Rough figures, taken from calculations and perturbed at random.

Going by approximate HSE06 + SOC, the Ev(first layer) - Ev(second layer) for the Al₀.₁₂₅In₀.₈₇₅As–MgTe₀.₅S₀.₅ heterointerface, coherently strained to (110)-oriented MgS₀.₅Te₀.₅ should be about 0.76 eV.
According to approximate HSE06 hybrid DFT, the metastable (-2/-3) triple acceptor level below the conduction band for the vacancy–Ge complex (V_Zr–Ge_Zr) in monoclinic ZrO₂ (P2₁/c) (remark: the host may rearrange around Ge_Zr–v_Zr(-2)) equals 2.72 eV.
Next is the O–N complex (O_C–N_C) in cubic diamond (C), where approximate HSE06 hybrid DFT puts the Eb for neutral pair from neutral constituents (energy released on pairing) at about 4.75 eV.
With approximate HSE06 hybrid DFT, the Eb for neutral pair from neutral constituents (energy released on pairing) for the Si–Li complex (Si_Al–Li_Al) in AlN is 5.05 eV.
In this work, the metastable (-1/-2) double acceptor level above the valence band for the Zr–Ge complex (Zr_La–Ge_La) in hexagonal La₂O₃ at the approximate r2SCAN meta-GGA level is about 3.0 eV.
Within approximate r2SCAN meta-GGA, the Eb for O_As[+1] + Hᵢ[-1] ⇌ (O_As-Hᵢ)[0] (energy released on pairing) for O on As's site next to interstitial H in zinc-blende GaAs (F-43m) comes to 2.05 eV.
System: the Zn–Sn complex (Zn_In–Sn_In) in InP; functional: approximate HSE06 hybrid DFT; Eb for neutral pair from neutral constituents (energy released on pairing): about 1.6 eV.
Approximate HSE06 hybrid DFT puts the metastable (-2/-3) triple acceptor level above the valence band for the Ga–Al complex (Ga_Hf–Al_Hf) in ordered Hf₀.₅Zr₀.₅O₂ (Pc, an ordered alloy) at about 5.9 eV.
The value we adopt for the approximate r2SCAN with HSE06 band edges n-SBH of a dicobalt boride contact to zinc oxide (101̄0) (remark: this method failed its lab check) is -0.3 eV.
Density functional theory with approximate HSE06 hybrid DFT puts the relative energy E_rel at the gallium site in the 1st atomic plane of GaAs (main interface site taken as zero) for substitutional Si on the Al or Ga site at the Al₀.₂₅Ga₀.₇₅As/GaAs(001) heterointerface (1.56×10¹⁴ per cm²) at about -0.1 eV.
Density functional theory with approximate r2SCAN meta-GGA puts the upper limit of the migration energy for three-dimensional diffusion for vacancy-assisted diffusion of substitutional Mg on Be sites in wurtzite BeO (P6₃mc, charge state -2) at about 2.2 eV.
